Compound; Space group; Theory; Result
GaRbSe3; Cc; ML-r2SCAN+rVV10, quasi-harmonic to first order; average linear CTE at 300 K (r2SCAN) 23.8 ppm/K
SnIn2Sr; P21/m; ML-r2SCAN, quasi-harmonic to first order; average linear CTE at 300 K (r2SCAN) 18.6 ppm/K
C30H26CuN4O4; P-1; ML-r2SCAN, quasi-harmonic to first order; average linear CTE at 300 K (r2SCAN) 18.8 ppm/K
AgGa5La3B3O17; P-1; ML-r2SCAN, quasi-harmonic to first order; average linear CTE at 300 K (r2SCAN) 6.4 ppm/K
Y3BC; Cmm2; ML-r2SCAN, quasi-harmonic to first order; average linear CTE at 300 K (r2SCAN) 7.6 ppm/K
Co2TiGa; Fm-3m; ML-r2SCAN, quasi-harmonic to first order; average linear CTE at 300 K (r2SCAN) 9.6 ppm/K
ordered Zn0.5Cd1.5PbO4; Fd-3m; ML-r2SCAN+U; average linear thermal expansion coefficient at 300 K 8.5 ppm/K
Co7Al12Ce2B5; R3m; ML-r2SCAN, quasi-harmonic to first order; average linear CTE at 300 K (r2SCAN) 8.9 ppm/K